# Neural-network predictions for materials that may not exist

crystal	space group	theory	remark	result
melt-quenched amorphous Na$_2$O-doped SiO$_2$ (22 mol% Na$_2$O)	-	ML-r²SCAN with HSE06's shift	a learned potential made the glass; this method failed a lab check	predicted Tauc-plot optical bandgap 5.79 eV
Nb(110) on Ca-ended CaTiO3(010) (orthorhombic perovskite structure)	-	ML-r²SCAN+rVV10 with HSE06 band edges	-	electron barrier height 0.20 eV
CuGeLi	Imm2, No. 44	ML-r2SCAN meta-GGA	-	free-carrier plasma frequency 5.98 eV
La2ZrIr4Sb3	P-4m2	ML-r2SCAN meta-GGA	-	bulk modulus B 143 GPa